Surrogate-model predictions (not simulated directly)

melt-quenched amorphous TeO$_{2}$-Nb$_{2}$O$_{5}$-Ta$_{2}$O$_{5}$ (molar ratio 81.7:11.8:6.5) was studied in ML-r2SCAN with HSE06's shift (remark: a learned potential made the glass; this method failed a lab check), where its estimated Tauc gap equals 3.61 eV.

melt-quenched amorphous S$_{82}$Sb$_{10}$Ge$_{8}$ was studied in ML-r2SCAN with HSE06's shift (remark: a learned potential made the glass; this method failed a lab check), where its estimated Tauc gap equals 2.13 eV.

Within ML-r2SCAN with HSE06's shift, amorphous Ta64N28Hf8 oxide (remark: a learned potential made the glass; this method failed a lab check) is found to have an estimated Tauc gap of 4.22 eV.

amorphous Sb28Ge20Te52 was studied in ML-r2SCAN with HSE06's shift (remark: a learned potential made the glass; this method failed a lab check), where its estimated Tauc gap equals 0.51 eV.

Within ML-r2SCAN with HSE06's shift, melt-quenched amorphous Si$_{0.78}$Al$_{0.22}$O$_{0.55}$N$_{0.89}$ (remark: a learned potential made the glass; this method failed a lab check) is found to have an estimated Tauc gap of 5.01 eV.

melt-quenched amorphous Se$_{75}$S$_{18}$As$_{7}$ was studied in ML-r2SCAN with HSE06's shift (remark: a learned potential made the glass; this method failed a lab check), where its estimated Tauc gap equals 1.57 eV.

Within ML-r2SCAN with HSE06's shift, melt-quenched amorphous TiO$_{2}$-Al$_{2}$O$_{3}$-Ta$_{2}$O$_{5}$ (molar ratio 79.5:12:8.4) (remark: a learned potential made the glass; this method failed a lab check) is found to have an estimated Tauc gap of 4.13 eV.

melt-quenched amorphous Bi$_{2}$O$_{3}$-doped GeO$_{2}$ (5.8 mol% Bi$_{2}$O$_{3}$) was studied in ML-r2SCAN with HSE06's shift (remark: a learned potential made the glass; this method failed a lab check), where its estimated Tauc gap equals 4.77 eV.

Within ML-r2SCAN with HSE06's shift, amorphous Al73Y27 oxide (remark: a learned potential made the glass; this method failed a lab check) is found to have an estimated Tauc gap of 5.79 eV.

amorphous Hf59Mo25Zr16 oxide was studied in ML-r2SCAN with HSE06's shift (remark: a learned potential made the glass; this method failed a lab check), where its estimated Tauc gap equals 3.97 eV.

melt-quenched amorphous Ge$_{38}$Se$_{29}$Te$_{26}$In$_{7}$ was studied in ML-r2SCAN with HSE06's shift (remark: a learned potential made the glass; this method failed a lab check), where its estimated Tauc gap equals 0.63 eV.

Within ML-r2SCAN with HSE06's shift, amorphous As27Bi20Sb18Ni35 (remark: a learned potential made the glass; this method failed a lab check) is found to have an estimated Tauc gap of 1.49 eV.